This document contains no calculations or measurements, only machine-learned estimates of what each named method would give. Some random noise has been added.

With ML-estimated DFT-r2SCAN, the segregation energy (best interface site versus semiconductor bulk, negative values favour pile-up) for one carbon atom in an interstitial position at the plane of contact between TiAl (L10) and Si(111) (remark: an idealized interface) is -2.4 eV.
Method: ML-estimated DFT-r2SCAN; property: dopant segregation energy (positive if the dopant prefers the semiconductor interior to every interface site); structure: an interface between NbGe₂ and Si(001) containing the Co_i defect (remark: an idealized interface); value: about -2.1 eV.
System: an extra oxygen atom between lattice sites located at the Ge(110)/Hf₅Si₃ boundary (remark: an idealized interface); functional: ML-estimated DFT-r2SCAN; segregation energy (best interface site versus semiconductor bulk, negative values favour pile-up): -1.67 eV.
The bulk-to-interface segregation energy for the ErSi/Ge(001) interface with gallium occupying one Ge site (remark: an idealized interface), according to ML-estimated DFT-r2SCAN, is about -1.1 eV.
ML-estimated DFT-r2SCAN best-site segregation energy for the Pt_i defect at the interface between ScPt₃ and Ge(001) (remark: an idealized interface): about -1.2 eV.
Property: interface segregation energy (lowest-energy interface site minus semiconductor bulk site); system: the iron interstitial at the interface that Ge(001) forms with Ta₅Si₃ (remark: an idealized interface); ML-estimated DFT-r2SCAN value: -3.63 eV.
The ML-estimated DFT-r2SCAN prediction for the dopant segregation energy of oxygen at an interstitial site at the interface of Si(001) with an overlayer of ScRh₃ (remark: an idealized interface) is -0.7 eV.
We consider ruthenium at an interstitial site in the interfacial region of ScB₁₂/Si(001) (remark: an idealized interface), for which the ML-estimated DFT-r2SCAN energy of segregation (dopant at the optimal interface site minus dopant in the semiconductor) is -1.65 eV.
If ML-estimated DFT-r2SCAN is used for an extra titanium atom between lattice sites placed at the a-TiZrO₄-on-Ge(001) interface (remark: an idealized interface; a learned potential made the glass), the resulting best-site segregation energy (interface minus semiconductor interior) is -5.1 eV.
If ML-estimated DFT-r2SCAN is used for substitutional zinc on the Si site at the a-Si₀.₉Ge₀.₁O₂/Si(001) interface (remark: an idealized interface; a learned potential made the glass), the resulting segregation energy (minimum dopant energy over interface sites minus its energy within the semiconductor) is about -1.3 eV.
Within the ML-estimated DFT-r2SCAN approximation, the segregation energy (dopant energy at the best interface site minus that inside the semiconductor) for gallium substituting for Si located at the SiGe(110)/Tl boundary (remark: an idealized interface) takes the value -0.82 eV.
At the ML-estimated DFT-r2SCAN level, the segregation energy (negative when the best interface site is more stable than a site inside the semiconductor) for the VB/Ge(001) heterointerface hosting gallium on the Ge sublattice (remark: an idealized interface) is -0.70 eV.
When molybdenum at an interstitial site placed at the Hf₃Ge₂-on-Si(001) interface (remark: an idealized interface) is treated with ML-estimated DFT-r2SCAN, the interfacial segregation energy is -2.61 eV.
Using ML-estimated DFT-r2SCAN, we find that the segregation energy (best interface site versus semiconductor bulk, negative values favour pile-up) for selenium on the Si sublattice at the interface of YSi on SiGe(001) (remark: an idealized interface) is about -3.6 eV.
